Estimated by a model fitted to DFT

Task: estimate the ML-HSE06 hybrid DFT result for diffusion of interstitial vanadium in tetragonal zirconium dioxide in P42/nmc, No. 137 (neutral).
Answer: migration barrier 2.03 eV

Task: estimate the surrogate r2SCAN result for phosphorus migration by the interstitial mechanism in HfO2 in P21/c (monoclinic, charge +1).
Answer: migration barrier 2.32 eV

Task: estimate the estimated r2SCAN result for Hf_Ti with a neighbouring V_Ti in TiN in Fm-3m (rock-salt).
Answer: migration barrier 4.57 eV

Task: estimate the ML-estimated HSE06 result for Ga_O bound to a nearest-neighbour O vacancy in charge state +1 in quartz-type GeO2.
Answer: migration barrier 3.22 eV

Q: What does estimated r2SCAN give for Ti interstitial in the +4 charge state in β-Si3N4?
A: The migration barrier is 0.5 eV.

Q: What does surrogate r2SCAN give for Se_Te–V_Te pair in the -2 charge state in CdTe (zinc-blende)?
A: The energy barrier for diffusion (excluding formation) is 1.84 eV.

Task: estimate the surrogate HSE06 result for F atom at an interstitial site [+1] in bulk 2H-WSe2.
Answer: migration enthalpy 1.76 eV

Q: What does estimated HSE06 give for mobile interstitial Ta in the +3 charge state in HfSiO4 in I41/amd (zircon-type)?
A: The diffusion barrier is 0.77 eV.

Task: estimate the ML-predicted HSE06 result for diffusing Zr interstitials with charge 0 in zinc-blende BAs.
Answer: long-range migration barrier 2.62 eV

Task: estimate the ML-estimated HSE06 result for Nb_Ga–V_Ga pair [+2] in GaSb in F-43m (zinc-blende).
Answer: migration barrier 1.91 eV

Task: estimate the ML-r2SCAN result for Fe_Be + V_Be complex, q = -3 in wurtzite BeO.
Answer: hopping barrier for long-range diffusion 1.98 eV

Task: estimate the ML-HSE06 result for P on interstitial sites with charge +3 in Si2N2O (orthorhombic).
Answer: energy barrier for diffusion (excluding formation) 1.34 eV

Task: estimate the ML-r2SCAN result for Hf interstitial in the +2 charge state in 3C-SiC.
Answer: hopping barrier for long-range diffusion 1.93 eV

Q: What does ML-r2SCAN give for Ga_Ge + V_Ge complex carrying total charge +1 in Ge in Fd-3m (diamond-cubic)?
A: The rate-limiting migration barrier is 1.12 eV.

Q: What does ML-predicted r2SCAN give for the Se_P–V_P complex in the -2 charge state in InP (zinc-blende)?
A: The energy barrier for diffusion (excluding formation) is 2.42 eV.

Task: estimate the ML-r2SCAN result for mobile interstitial S in charge state 0 in GaP (zinc-blende).
Answer: migration barrier 1.01 eV

Task: estimate the ML-r2SCAN result for vacancy-mediated Cl diffusion in AlAs in F-43m (zinc-blende, on As's site, paired with a vacancy of As, charge -1).
Answer: migration barrier 2.77 eV

Task: estimate the surrogate r2SCAN result for Zr_i, q = +2 in SiGe (ordered zinc-blende).
Answer: kinetic barrier to long-range diffusion 1.83 eV

Task: estimate the estimated HSE06 result for Re_i with charge +2 in SnO in P4/nmm (tetragonal).
Answer: rate-limiting migration barrier 1.27 eV

Q: What does ML-r2SCAN give for Mn_i in the 0 charge state in wurtzite ZnO?
A: The energy barrier for diffusion (excluding formation) is 0.55 eV.

Task: estimate the surrogate HSE06 result for Be on interstitial sites in the 0 charge state in silicon.
Answer: migration barrier 0.65 eV

Q: What does ML-predicted HSE06 give for F on interstitial sites, q = +1 in SiO2 (α-quartz)?
A: The migration barrier is 1.58 eV.

Task: estimate the surrogate r2SCAN result for Ga on the In site paired with a In vacancy carrying total charge -3 in bixbyite In2O3.
Answer: rate-limiting migration barrier 2.14 eV

Task: estimate the ML-estimated r2SCAN result for migration of interstitial F in TiSi2 in Fddd (C54).
Answer: long-range migration barrier 0.74 eV